{"formula": "AuNbPt2", "sg": "P4/mmm", "xc": "ML-DFT (r2SCAN)", "C44 [GPa]": 77}
{"formula": "Co2TiSc", "sg": "P4/mmm", "xc": "ML-DFT (r2SCAN)", "C44 [GPa]": 76}
{"formula": "CaRhPtGa2", "sg": "P4/mbm", "xc": "ML-DFT (r2SCAN)", "C44 [GPa]": 35}
{"formula": "Zn6CrZr", "sg": "P4/mmm", "xc": "ML-DFT (r2SCAN)", "C44 [GPa]": 73}
{"formula": "AlZn3H12Pt2", "sg": "Fm-3m", "xc": "ML-DFT (r2SCAN)", "C44 [GPa]": 21}
{"formula": "F2NiRh", "sg": "P4/mmm", "xc": "ML-DFT (r2SCAN)", "C44 [GPa]": 16}
{"formula": "C7H5MnVO5", "sg": "C222", "xc": "ML-r2SCAN+rVV10", "C44 [GPa]": 9}
{"formula": "HfSe", "sg": "P-6m2", "xc": "ML-DFT (r2SCAN)", "C44 [GPa]": 115}
{"formula": "RuCa2Si2", "sg": "C2/m", "xc": "ML-DFT (r2SCAN)", "C44 [GPa]": 54}
{"formula": "GaIn5Ca2", "sg": "I4/mmm", "xc": "ML-DFT (r2SCAN)", "C44 [GPa]": 28}
{"formula": "AuAgZr", "sg": "I4mm", "xc": "ML-DFT (r2SCAN)", "C44 [GPa]": 60}
{"formula": "Rh2Fe15Al", "sg": "P4/mmm", "xc": "ML-DFT (r2SCAN)", "C44 [GPa]": 103}
{"formula": "Ti2Au2In", "sg": "P42/mnm", "xc": "ML-DFT (r2SCAN)", "C44 [GPa]": 62}
{"formula": "Sc2PtGe", "sg": "I4/mmm", "xc": "ML-DFT (r2SCAN)", "C44 [GPa]": 39}
{"formula": "Mg2Sr2SbAsO", "sg": "P3m1", "xc": "ML-r2SCAN+rVV10 and r2SCAN", "C44 [GPa]": 38}
{"formula": "Al5Zn5Cu2", "sg": "Cmmm", "xc": "ML-DFT (r2SCAN)", "C44 [GPa]": 39}